Estimates from a network trained on simulations for real and hypothetical materials (not calculations).

Within ML-r²SCAN with HSE06 band edges, substitutional Nb on the C site in C<sub>17</sub>H<sub>13</sub>BrN<sub>4</sub>O<sub>2</sub>S in No. 2 (at the defect's most favorable μ limit) (remark: further charges may be stable) is found to have a formation energy for E<sub>F</sub> in the middle of the band gap of 5.05 eV. In solute in hcp Co at 700 K was studied in ML-r2SCAN meta-GGA, where its Gibbs energy of GB segregation equals -0.59 eV. Ag<sub>2</sub>VMg<sub>2</sub>P<sub>2</sub>O<sub>10</sub> in No. 146 was studied in ML-r²SCAN+U and HSE06, where its total (electronic + ionic) dielectric constant equals 10.1. BaTe2N4 in Cm was studied in ML-r2SCAN meta-GGA, where its total (electronic + ionic) dielectric constant equals 17.2. Within ML-r²SCAN+D4, the (110) surface plane of MoO<sub>2</sub>Br<sub>2</sub> in No. 87 is found to have an E<sub>vac</sub> − E<sub>VBM</sub> of 7.18 eV. Within ML-r2SCAN meta-GGA, a Nb<sub>3</sub>Au/SiO<sub>2</sub> stack (remark: a learned potential made the glass; this method failed a lab check) is found to have an eWF of 4.15 eV. Within ML-r2SCAN meta-GGA, Si–Se glass (67 at.% Si and 33 at.% Se) (remark: a learned potential made the glass) is found to have a zero-frequency dielectric constant of 10.1. Within ML-r2SCAN meta-GGA, a GaZr/HfO<sub>2</sub> stack (remark: a learned potential made the glass) is found to have a work of adhesion W<sub>ad</sub> for rigid separation of 2.29 J/m2. the interface of KTaO<sub>3</sub> with BaZr<sub>x</sub>Ti<sub>1−x</sub>O<sub>3</sub> (x = 0.75) on a (001) NdScO<sub>3</sub> substrate was studied in an ML model of a dielectric-dependent hybrid + SOC (remark: this method failed a lab check), where its valence band offset E<sub>v</sub>(KTaO<sub>3</sub>) − E<sub>v</sub>(BaZr<sub>0.75</sub>Ti<sub>0.25</sub>O<sub>3</sub>) equals 0.11 eV. Within ML-r2SCAN meta-GGA, the (001) surface of CdCr2Te2 in P-4m2 is found to have an electron work function of 4.35 eV. Within ML-r²SCAN+rVV10, I4/mcm Zr2Si(001) on Fm-3m BaS(100) (remark: this method failed a lab check) is found to have a work of separation of 1.19 J/m2. Within ML-HSE06 hybrid DFT, the (010) surface plane of AlCdCuSe<sub>3</sub> in No. 8 (from the bulk band edges) is found to have an E<sub>vac</sub> − E<sub>VBM</sub> of 5.54 eV. Ba0.5Ca0.5SnO3/BaZrO3 on PbZr0.75Ti0.25O3(001) was studied in an ML model of a dielectric-dependent hybrid + SOC (remark: this method failed a lab check), where its conduction band offset E<sub>c</sub>(BaZrO<sub>3</sub>) − E<sub>c</sub>(Ba<sub>0.5</sub>Ca<sub>0.5</sub>SnO<sub>3</sub>) equals 1.75 eV. Within ML-r²SCAN+rVV10, SnBa<sub>3</sub>Te<sub>5</sub> in No. 84 (temp. 300 K) is found to have a phonon thermal conductivity of the isotopically pure crystal of 0.47 W m-1 K-1. Within ML-r2SCAN meta-GGA, Rb₂KInF₆ in I4/m is found to have an average electron effective mass of 0.58 m0. CuFeO<sub>5</sub>As in No. 15 was studied in ML-r2SCAN meta-GGA, where its predicted E<sub>g</sub> equals 1.07 eV. Co<sub>2</sub>Zr<sub>6</sub>Sc in No. 71 was studied in ML-r2SCAN meta-GGA, where its electrical resistivity at 300 K equals 180 μΩ·cm. The (20-1) surface plane of Zn<sub>5</sub>P<sub>2</sub> in No. 15 was studied in ML-RPBE, where its H adsorption energy (RPBE) equals 0.23 eV. Within ML-r²SCAN with HSE06 band edges, Sr5Ge3 on GaN(000-1) (remark: this method failed a lab check) is found to have an electron barrier height of 1.72 eV. Al-Ba-Hf-Si-O-N glass (cation ratio Al:Ba:Hf:Si = 63:16:14:7, N/(N+O) = 0.48) was studied in ML-r²SCAN with HSE06's shift (remark: a learned potential made the glass; this method failed a lab check), where its predicted optical band gap E<sub>g</sub> from the Tauc plot equals 3.92 eV. Within ML-r2SCAN meta-GGA, a dilute Ir solute in Bi in I4/mmm is found to have a solution energy relative to the elemental solute of 1.56 eV. R-3m KYS2(10-14) on R-3m B(11-20) was studied in ML-r²SCAN+rVV10 with HSE06 band edges, where its valence band offset E<sub>v</sub>(KYS<sub>2</sub>) − E<sub>v</sub>(B) equals -2.50 eV. Within ML-r²SCAN+rVV10, Zn5Cd5PoTeSe8 in P3m1 (remark: without LO-TO splitting) is found to have a maximum zone-center phonon frequency (no LO-TO splitting) of 221 1/cm. Within ML-r²SCAN with HSE06 band edges, substitutional Hf on the Nb site in Nb<sub>3</sub>KO<sub>8</sub> in No. 63 (at the defect's most favorable μ limit) (remark: further charges may be stable) is found to have a formation energy for E<sub>F</sub> in the middle of the band gap of 0.36 eV.